amorphous N66S34 (at.%, ρ = 2.884 g/cm³) | ML-r²SCAN (remark: a learned potential made the glass) | static k value 9
Zr5Mn intermetallic [Cmmm, #65], (100)-oriented surface | ML-r²SCAN | E_vac − EF 3.7 eV
Ga4Pd2AuAg intermetallic [P-6, #174] | ML-r²SCAN | bare plasma frequency ωpl 6.1 eV
Cs2HgSnTe4 [Pca21], temperature: 300 | ML-r2SCAN+rVV10 | κL (avg., isotopically pure, 300 K, r2SCAN-BTE) 0.27 W/(m K)
monolayer HfSe2 contacted by IrTe2 | ML-r2SCAN+rVV10 | rigid work of separation 0.3 J/m^2
K3Zn2HF6 [I4/mmm] | ML-r²SCAN | electron effective mass m* 0.6 m₀
SiSe2 (010) [Ibam] with an Ag (110) [Fm-3m] overlayer | ML-r2SCAN+rVV10 with HSE06 band edges (remark: this method failed a lab check) | n-type barrier height 0.3 eV
amorphous Se13S87 | ML-r2SCAN+rVV10 (remark: a learned potential made the glass) | energy of formation ΔEf 0.1 eV/atom
SnIn intermetallic [P6/mmm, #191], (21-31)-oriented surface | ML-r²SCAN | CO adsorption energy (r2SCAN) -0.3 eV
strontium copper fluoride Sr2CuF7 [C2/c, #15] | ML-r²SCAN | ε(0) 8
sulfuric acid (H2SO4) [C2/c, #15] | ML-PBEsol+U (remark: without LO-TO splitting) | highest optical phonon frequency at Γ 3087 1/cm
SrCa3SeS3 [P-421c] | ML-r2SCAN+rVV10 (remark: without LO-TO splitting) | highest optical phonon frequency at Γ 278 1/cm